## Cd4BeS5 (I-4m2), at 300 K
ML-r2SCAN results
heat-capacity-weighted anharmonic phonon linewidth as a percentage of frequency: 1.41